Estimates, from a fitted model

> what's the room-temperature ML-estimated volume per atom of NaUH$_{2}$P$_{2}$O$_{9}$?
13.00 Å³